These calculated values have been blurred a little, so none is exact.

The entry for vacancy-mediated zirconium diffusion on the rhodium sublattice in fcc Rh records the approximate DFT-r2SCAN vacancy–solute binding energy (positive values indicate attraction) as about 0.13 eV.
Within approximate dielectric-dependent hybrid + SOC, the conduction band offset E$_{c}$(PbTiO$_{3}$) − E$_{c}$(YScO$_{3}$) for the interface of yttrium scandate with lead titanate on a (001) PbTiO$_{3}$ substrate (remark: this method failed a lab check: barrier for electrons) comes to about -2.75 eV.
For the metastable E$_{CBM}$ - E(+/2+) for a Be$_{Al}$-C$_{N}$ pair in wurtzite AlN, the approximate DFT-HSE06 value is 3.79 eV.
In approximate DFT-HSE06, the pair binding energy (> 0 is attractive) for Fermi level at the valence band maximum associated with a C$_{N}$-Ti$_{Si}$ pair in β-Si$_{3}$N$_{4}$ is -0.2 eV.
Using approximate DFT-HSE06, we find that the E$_{CBM}$ - E(0/+) for a C$_{As}$-Ga$_{As}$ pair in zinc-blende GaAs is about 1.7 eV.
In the approximate DFT-HSE06 description of copper hopping between interstitial positions in diamond-cubic C (charge state +1) (remark: The lowest form's or the saddle's largest moves, in the smaller cell and then in HSE06, add up to over 0.8 Å, so HSE06's value is less sure), the ΔE$_{m}$ for 3D migration is 0.32 eV.
Estimated p-type barrier height for Pd on InAs(001) (remark: this method failed a lab check: a barrier's change between two contacts on one III–V crystal; this method failed a lab check: a barrier's change between two nitrides or other such compounds on Si or Ge) (approximate r²SCAN with HSE06 band edges): about 0.4 eV.
Note on a C$_{Ga}$-F$_{N}$ pair in wurtzite GaN: metastable E$_{CBM}$ - E(0/+) with approximate DFT-HSE06 is about 0.57 eV.
Estimated pair binding energy (> 0 is attractive) for Si$_{B}$[0] + V$_{N}$[−] -> (Si$_{B}$–V$_{N}$)[−] for Si on B's site next to a vacancy of N in BN (F-43m) (remark: v_N can rearrange into a lower defect) (approximate DFT-r2SCAN): about 6.38 eV.
Q: What is the approximate DFT-r2SCAN dopant energy at the interface relative to that in bulk GaAs for carbon substituted for arsenic at the interface of AlAs grown on GaAs(001) (impurity sheet density 0.78×10¹⁴ cm⁻²)? A: about -0.51 eV.
